Machine-learning estimates for possibly hypothetical materials.

Q: What does ML-r2SCAN give for La3Y9IrPd2Rh3 [Pm]?
A: The estimated band gap is 0.00 eV.